* Hf8P3NS3 (R-3m): ML-DFT (r2SCAN) ε$_{2}$^inter(0.75 eV) 46.3
* MgAu$_{6}$Ba$_{2}$ (R3m, No. 160): ML-DFT (r2SCAN) ε$_{2}$^inter(0.75 eV) 38.1
* TaCr$_{2}$Ni$_{2}$ (R$\bar{3}$m, No. 166): ML-DFT (r2SCAN) ε$_{2}$^inter(0.75 eV) 48.4
* LaSc2Mg3Ir2Pt (P1): ML-DFT (r2SCAN) ε$_{2}$^inter(0.75 eV) 53
* Y$_{7}$Zn$_{4}$In$_{6}$Cu$_{2}$ (C2/m, No. 12): ML-DFT (r2SCAN) ε$_{2}$^inter(0.75 eV) 40.7
* CaCo$_{3}$Si$_{2}$ (P6/mmm, No. 191): ML-DFT (r2SCAN) ε$_{2}$^inter(0.75 eV) 39.3
* LuAg$_{4}$ (I4/m, No. 87): ML-DFT (r2SCAN) ε$_{2}$^inter(0.75 eV) 11.4
* MgHf$_{2}$Ru (Imm2, No. 44): ML-DFT (r2SCAN) ε$_{2}$^inter(0.75 eV) 33.6
* C$_{6}$NiSi$_{2}$ (P$\bar{6}$2m, No. 189): ML-DFT (r2SCAN) ε$_{2}$^inter(0.75 eV) 12.4
* ZrAu$_{5}$ (Cmmm, No. 65): ML-DFT (r2SCAN) ε$_{2}$^inter(0.75 eV) 38.1
* Mn$_{2}$CuAl$_{3}$ (P6$_{3}$/mmc, No. 194): ML-DFT (r2SCAN) ε$_{2}$^inter(0.75 eV) 50.9
* PdCu4Ga4 (I4/mmm): ML-DFT (r2SCAN) ε$_{2}$^inter(0.75 eV) 45.7
* Cu$_{10}$Pd$_{2}$Pt$_{3}$Au$_{7}$Se$_{3}$ (Pmn2$_{1}$, No. 31): ML-DFT (r2SCAN) ε$_{2}$^inter(0.75 eV) 52
* In$_{6}$GaBi$_{4}$ (P$\bar{6}$m2, No. 187): ML-r²SCAN+rVV10 ε$_{2}$^inter(0.75 eV) 114
* Sr$_{5}$Cu$_{3}$Bi$_{5}$Pd$_{2}$ (Pmmm, No. 47): ML-r²SCAN+rVV10 ε$_{2}$^inter(0.75 eV) 9.4
* MoZr$_{2}$Sn (P4/mmm, No. 123): ML-DFT (r2SCAN) ε$_{2}$^inter(0.75 eV) 32.9
* Mg$_{3}$Sn$_{3}$Hf (Cmmm, No. 65): ML-DFT (r2SCAN) ε$_{2}$^inter(0.75 eV) 52
* ZrFe$_{2}$B$_{2}$C (I4/mmm, No. 139): ML-DFT (r2SCAN) ε$_{2}$^inter(0.75 eV) 43.5
* Th$_{3}$Mg$_{8}$Fe$_{4}$Ni$_{2}$C$_{5}$ (Cc, No. 9): ML-DFT (r2SCAN) ε$_{2}$^inter(0.75 eV) 40.9
* Au$_{4}$Ge$_{5}$P$_{3}$ (P1, No. 1): ML-DFT (r2SCAN) ε$_{2}$^inter(0.75 eV) 17.8
* Nb$_{14}$ZnBi (P4/mmm, No. 123): ML-DFT (r2SCAN) ε$_{2}$^inter(0.75 eV) 75
* YPt$_{2}$Ga$_{2}$ (I4/mmm, No. 139): ML-DFT (r2SCAN) ε$_{2}$^inter(0.75 eV) 45.9
* Y$_{7}$Ti$_{10}$B$_{6}$AsC$_{3}$ (Pmmm, No. 47): ML-DFT (r2SCAN) ε$_{2}$^inter(0.75 eV) 28.8
* La$_{3}$Cu$_{3}$Ta (Cmcm, No. 63): ML-DFT (r2SCAN) ε$_{2}$^inter(0.75 eV) 61
* CaLa2Zr8Pt4Au (Amm2): ML-DFT (r2SCAN) ε$_{2}$^inter(0.75 eV) 51.0
* La$_{6}$GaP$_{2}$S$_{3}$ (C2/m, No. 12): ML-DFT (r2SCAN) ε$_{2}$^inter(0.75 eV) 18.3
* TaVIrPt (Pmmm): ML-DFT (r2SCAN) ε$_{2}$^inter(0.75 eV) 35.5
* Ti$_{4}$V$_{9}$Al$_{11}$ (Cmmm, No. 65): ML-DFT (r2SCAN) ε$_{2}$^inter(0.75 eV) 46.7
* Sr$_{2}$YAg$_{2}$ (P4/mbm, No. 127): ML-DFT (r2SCAN) ε$_{2}$^inter(0.75 eV) 46.4
* MnPd$_{6}$Zn (Fm$\bar{3}$m, No. 225): ML-DFT (r2SCAN) ε$_{2}$^inter(0.75 eV) 53
* Mg$_{6}$LaRh (R$\bar{3}$m, No. 166): ML-DFT (r2SCAN) ε$_{2}$^inter(0.75 eV) 53
* MgAg$_{3}$Mn$_{4}$ (I4/mmm, No. 139): ML-DFT (r2SCAN) ε$_{2}$^inter(0.75 eV) 39.1